Machine-learning estimates (not simulated directly).

We ran ML-r2SCAN+rVV10 on LiAgIn2Te4 [I-42m] and found that its predicted minimum vertical gap between the valence and conduction bands is 0.9 eV.
We ran ML-HSE06 on FrRbSb2Te4 [P3m1, #156] and found that its predicted minimum vertical gap between the valence and conduction bands is 1.0 eV.
We ran ML-HSE06 on ordered Sr0.25Ca0.75Se3 [C2/m, #12] and found that its predicted minimum vertical gap between the valence and conduction bands is 1.3 eV.
We ran ML-HSE06 on lutetium orthotantalate [P4/m, #83] and found that its predicted minimum vertical gap between the valence and conduction bands is 5.9 eV.
We ran ML-HSE06 on Ho2Co(SO4)2(TiO3)2 [P-1, #2] (remark: 4f levels left out) and found that its predicted minimum vertical gap between the valence and conduction bands is 3.9 eV.
When KZnF4 [C2/m, #12] is calculated with ML-r2SCAN+U, the predicted minimum vertical gap between the valence and conduction bands is 0.6 eV.
We ran ML-HSE06 on CaI2 [C2/m] and found that its predicted minimum vertical gap between the valence and conduction bands is 4.7 eV.
We ran ML-HSE06 on Mg7HfPO4N5 [Cc] and found that its predicted minimum vertical gap between the valence and conduction bands is 4.0 eV.